Estimates, from a fitted model

# ML-estimated thermal conductivity [W/(cm K)]; ML-estimated formation enthalpy per atom [eV/atom]; ML-estimated volume per atom [Å³ per atom]
Ca2ZnSb2 | 0.014, -0.9, 28.0
Co2O3 | 0.17, -1.3, 8.95
Ca(ZrP2)2 | 0.051, -1.3, 19.51
Na0.58Ag0.42InSe2 | 0.0070, -0.72, 26.4
BaMg(GeO3)2 (C2/c) | 0.030, -2.6, 13.68
Ag3TaS3.76Se0.24 | 0.0068, -0.53, 24.9
Ba6GdGa2Sb7 | 0.0068, -1.0, 35.3
ReSb3 | 0.056, -0.03, 23.5
MgPb2O5 (Cmcm) | 0.043, -1.5, 13.45
AgScSn2S6 | 0.009, -0.9, 21.9
Al0.55In0.45As | 0.076, -0.45, 24.8
Ho2B (P63/mmc) | 0.12, -0.35, 21.4
CeY3Se6 | 0.011, -2.1, 26.1
LiCa8Sc2B7O22 | 0.026, -3.2, 11.63
NaSnSe2 | 0.015, -0.79, 25.2
Li3SnP7 | 0.029, -0.41, 19.35
CeS0.22O1.78 | 0.030, -3.5, 15.14
Al7Ga2N9 | 0.30, -1.4, 10.65
Li3Sb3W2O12 | 0.016, -2.0, 13.45
NBr3 | 0.013, 0.20, 29.6
In0.8B0.2CoO3 | 0.047, -1.7, 10.05
CdCu2S2 | 0.010, -0.45, 17.49
Tl4Sn4Ge3Pb3S16 | 0.0051, -0.47, 26.1
MgRe0.08Br1.92 | 0.018, -1.7, 26.6
Tm2Tl5Ga3Te6S4 | 0.0041, -0.8, 28.7
HoPS | 0.034, -1.7, 19.24
BaInTe3 | 0.0050, -1.1, 36.5
LaSmO3 | 0.021, -3.8, 15.78
CuCr1.3Sn0.7S4 | 0.014, -0.71, 18.28
Cs3Co3MoF18 | 0.010, -2.5, 16.74
MnOSeY | 0.032, -2.3, 18.37
LiY0.97Er0.03F4 | 0.053, -4.1, 11.95